According to ML-r²SCAN+U, B$_4$Co$_4$Cr$_3$O$_{24}$W (P-1) has an estimated bandgap energy of 1.42 eV.
At the ML-r2SCAN level, a Ru$_3$Pt/amorphous HfO$_2$ gate stack (remark: a learned potential made the glass; this method failed a lab check) shows an eWF of 4.57 eV.
According to ML-r2SCAN, a (100) slab of Ca$_4$Li$_2$O$_{13}$Si$_4$ (P-1) (from the bulk band edges) has an ionization energy of 6.77 eV.
At the ML-r²SCAN+U level, Co$_2$HKO$_9$P$_2$ (P2$_1$/m) (remark: without LO-TO splitting) shows a highest Γ-point phonon frequency of 3453 cm^-1.
According to ML-r²SCAN with HSE06 band edges, ErSi/Ge(110) (remark: this method failed a lab check; 4f levels left out) has an n-type Schottky barrier of 0.53 eV.
At the ML-r²SCAN+rVV10 level, C7H6N6O6 (P-1) shows an electron band mass of 7.9 m_0.
According to ML-r²SCAN+rVV10 with HSE06 band edges, cubic SrTl(111) deposited on orthorhombic MgSiN$_2$(100) (remark: this method failed a lab check) has an n-type Schottky barrier of 3.08 eV.
At the ML-r²SCAN+rVV10 level, AgSe$_4$Sr$_2$Y (P2/m) shows an electron band mass of 0.46 m_0.
At the ML-r²SCAN+U+rVV10 level, RbTl2HfCl6 (P-1) shows a hole effective mass m$_h$* of 5.6 m_0.
According to ML-r²SCAN+rVV10, ordered KSr$_{0.5}$Ca$_{0.5}$TaMnO$_6$ (P2/c) has a bulk modulus B$_0$ of 179 GPa.
According to ML-r2SCAN, a (100) slab of CoMo$_3$ (Pm-3n) has a surface energy of 3.00 J m-2.
At the ML-r2SCAN level, Rh in the Ti matrix (T = 600 K) shows a ΔG$_{seg}$ at grain boundaries of -0.51 eV.
At the ML-r²SCAN+rVV10 level, Y3SbO7 (P21/c) shows an electron band mass of 0.67 m_0.
According to ML-r²SCAN+rVV10, rutile-type RuO$_2$(110) on tetragonal MgSiAs$_2$(100) (remark: this method failed a lab check) has an interface separation energy of 2.33 J m-2.
According to ML-r²SCAN with hybrid band edges, 4H-SiC covered by amorphous Nd$_{0.6}$Hf$_{0.4}$O$_{1.7}$ (remark: a learned potential made the glass; this method failed a lab check; 4f levels left out) has a conduction band offset (CBO, barrier for electrons) of 0.30 eV.
According to ML-r²SCAN+rVV10, Fm-3m BaSe(100) on Pmn21 Cu2MgSiS4(110) (remark: this method failed a lab check) has an interface separation energy of 0.49 J m-2.
At the ML-r2SCAN level, ZnZr$_2$ (I4/mmm) shows a G-modulus of 43.3 GPa.
At the ML-r²SCAN+rVV10 level, GeInSe$_3$Tb$_3$Te$_4$ (Cc) shows a bulk modulus B$_0$ of 35.8 GPa.
According to ML-r2SCAN, a (01-13) slab of ordered K$_{1.5}$Li$_{0.5}$MoO$_4$ (P-3m1) has an ionization energy of 6.41 eV.
At the ML-r2SCAN level, AlGe$_3$Rh$_2$Sr$_6$ (P6/mmm) shows an E$_f$ of -0.56 eV per atom.
According to ML-r2SCAN, Al$_2$LaO$_6$Sm (Pmn2$_1$) has a static k value of 21.7.
At the ML-r2SCAN level, La$_8$Ru$_4$Sr (I4/m) shows an E$_f$ of -0.22 eV per atom.
According to ML-HSE06, the (1-11) surface of MgBe6Zn2Cd7S16 (P1) (from the bulk band edges) has an ionization energy of 6.79 eV.
According to ML-r2SCAN, CaMgNbO$_6$Sm (Cm) has a static k value of 26.0.